Machine-learning estimates, not calculations

Compound	Space group	System	Theory	Energy released by the reaction N_i(+3) + Na_i(+1) → N_i–Na_i(+4) [eV]
monoclinic HfO2	P21/c	N_i defect next to an interstitial Na atom	ML-estimated HSE06	-0.19